# Machine-learning estimates

[ML-r²SCAN+rVV10] O14P5Sc (space group Pnma): shear modulus G = 34.1 GPa
[ML-DFT-r2SCAN] Ru3Sn/a-Al2O3 gate stack (remark: a learned potential made the glass; this method failed a lab check): effective metal work function = 4.45 eV
[ML-r²SCAN with HSE06's shift] yttrium silicon oxynitride glass (Y0.68Si0.32O1.107N0.369) (remark: a learned potential made the glass; this method failed a lab check): predicted Tauc bandgap E_g = 4.22 eV
[an ML model of a learned potential] Si0.81La0.16Y0.03Ox glass: mass density (ρ) = 2.93 g/cm^3
[ML-DFT-r2SCAN] glassy Co0.74Fe0.14Hf0.07B0.05 (remark: a learned potential made the glass): formation energy relative to the pure elements = 0.03 eV per atom
[ML-DFT-r2SCAN] Al4Hf3Se2Si3(103) slab (space group I4/mmm): work function φ = 4.22 eV
[ML-r²SCAN+rVV10 with HSE06 band edges] cubic CdSe (110)/cubic Ge (100) heterointerface: valence band offset E_v(CdSe) − E_v(Ge) = -1.42 eV
[ML-DFT-r2SCAN] CdIn4S10Zn3 (space group P6_3/mcm): static ε_r = 13.1